- orthorhombic SrY2O4 (001) grown on tetragonal CuInSe2 (110): ML-r2SCAN+rVV10 with HSE06 band edges valence band offset E_v(film) − E_v(substrate) -2.07 eV